Machine-learning estimates, not calculations

platinum(111)/zinc fluoride (100) interface | ML-estimated r2SCAN+rVV10 (remark: this method has passed no lab check, and failed one on pairs that react) | separation work 0.5 J/m2
Fm3̄m hafnium carbide (100) on a P4/nmm SmSF(001) substrate | ML-estimated r2SCAN+rVV10 (remark: this method failed a lab check: work of separation) | ideal work of separation (W_sep) 0.93 J/m2
Fm-3m Pt(111) on Pm-3m LaCd(111) | ML-estimated r2SCAN+rVV10 | ideal work of separation (W_sep) 3.86 J/m2
Zr(0001) on Si-ended La2SiO5(010) (X1 oxyorthosilicate structure) | ML-estimated r2SCAN+rVV10 (remark: this method failed a lab check: a work of adhesion's change between two substrates) | separation work 1.61 J/m2
Immm V₃B₄(110) on a Pn3̄m SiC₂N₄(100) substrate | ML-estimated r2SCAN+rVV10 (remark: this method failed a lab check: work of separation) | ideal work of separation (W_sep) 1.72 J/m2
Fm3̄m neodymium monosulfide (100) on a Cmcm nickel monoboride (010) substrate | ML-estimated r2SCAN+rVV10 | ideal work of separation (W_sep) 1.96 J/m2
P6₃/mmc strontium(0001) on a Fd3̄m silicon(111) substrate | ML-estimated r2SCAN+rVV10 (remark: this method failed a lab check: work of separation) | ideal work of separation (W_sep) 2.29 J/m2
Pbcn FeAl₃Si₂(100) on a F4̄3m LuNiSb(100) substrate | ML-estimated r2SCAN+rVV10 (remark: this method failed a lab check: work of separation) | ideal work of separation (W_sep) 2.15 J/m2